A fitted model's guesses for possibly hypothetical materials (not calculations)

tetragonal MnNbBi4Au3O6 [I-4, no. 82]; ML-r²SCAN+SOC; valence spin splitting coefficient α: 0.3039 eV Å
rhombohedral SrCO2S [R3, no. 146]; ML-r²SCAN+SOC; valence spin splitting coefficient α: 0.0648 eV Å